# Predictions of a model fitted to DFT for real and hypothetical materials (not simulated directly)

When ZnSe(110) with a Sn(110) overlayer is calculated with ML-r²SCAN+rVV10 (remark: this method failed a lab check), the work of separation is 0.52 J/m².

When MnFe₂F₆ (space group P2₁/c) is calculated with ML-r²SCAN+U and HSE06, the static permittivity is 6.25.